O3Sc4Y10 in I4/mmm / ML-r2SCAN+rVV10 / ε″ (interband, 3 eV) 8.3
Hf4SbN3 in P63/mmc / ML-r²SCAN / ε″ (interband, 3 eV) 7.58
Ag5Al5Ca2 in Amm2 / ML-r²SCAN / ε″ (interband, 3 eV) 12.7
Al2AsSe in I41/amd / ML-r²SCAN / ε″ (interband, 3 eV) 11.0
CuPd2Te6 in P-31m / ML-r2SCAN+rVV10 / ε″ (interband, 3 eV) 5.81
Sm4Zr12Co3Sn4 in Pnnn / ML-r²SCAN / ε″ (interband, 3 eV) 14.8
GeHgSe in Cmme / ML-r2SCAN+rVV10 / ε″ (interband, 3 eV) 21.2
CaPd9Sc2 in P4/mmm / ML-r²SCAN / ε″ (interband, 3 eV) 17.1
B5In3Ni6Ru3Si10W6 in P3m1 / ML-r²SCAN / ε″ (interband, 3 eV) 16.8
Cu6Pd6Zr in Immm / ML-r²SCAN / ε″ (interband, 3 eV) 14.0
Cu2Si2Zr in I4/mmm / ML-r²SCAN / ε″ (interband, 3 eV) 16.2
Cu5Mg2Zn5 in Pmmm / ML-r²SCAN / ε″ (interband, 3 eV) 8.7
Ge3MgNi4Y2 in P-4m2 / ML-r²SCAN / ε″ (interband, 3 eV) 9.0
Ga8Mg2NiRuZn2 in Pm / ML-r²SCAN / ε″ (interband, 3 eV) 21.2
GeNiSr in I41md / ML-r²SCAN / ε″ (interband, 3 eV) 6.21
BaBe6Ca2PdPt in P3m1 / ML-r²SCAN / ε″ (interband, 3 eV) 5.82
AlFeSr in P-62m / ML-r²SCAN / ε″ (interband, 3 eV) 9.4
Zr4CuN2 in Cmcm / ML-r²SCAN / ε″ (interband, 3 eV) 11.5
Tb4RhCd in F-43m / ML-r²SCAN / ε″ (interband, 3 eV) 12.3
Y2Ta3Ni2 in R3m / ML-r²SCAN / ε″ (interband, 3 eV) 15.4
Mg3Au2Ga2 in Immm / ML-r²SCAN / ε″ (interband, 3 eV) 10.0
ScNi4Ir in Cmmm / ML-r²SCAN / ε″ (interband, 3 eV) 14.5
Ga2Pb3RhZr3 in P-62m / ML-r²SCAN / ε″ (interband, 3 eV) 20.0
CoPd2Se6 in C2/m / ML-r2SCAN+rVV10 / ε″ (interband, 3 eV) 13.3
MoPt2V3 in P4/mmm / ML-r²SCAN / ε″ (interband, 3 eV) 21.6
La4In3Ga7Co7 in P21/c / ML-r²SCAN / ε″ (interband, 3 eV) 14.8
Ca2ZnSb3Pd4Pt in P4mm / ML-r²SCAN / ε″ (interband, 3 eV) 7.46
Mg9In12Sb2Pd12 in C2/m / ML-r²SCAN / ε″ (interband, 3 eV) 9.9
GaPtU in P-62m / ML-r²SCAN / ε″ (interband, 3 eV) 14.7
VW4Cr in P42/mmc / ML-r²SCAN / ε″ (interband, 3 eV) 21.7
InNi2Sn in Pmm2 / ML-r²SCAN / ε″ (interband, 3 eV) 11.0
RuSc2Zn3 in R-3m / ML-r²SCAN / ε″ (interband, 3 eV) 13.4